Values estimated by a neural network (not calculations).

AsKLiNa (Cmmm) by ML-DFT-HSE06 => high-frequency dielectric constant 5.67
Cr3Mg2ScSe8 (R-3m) by ML-DFT-r2SCAN => r2SCAN-calculated ε_inf 8.01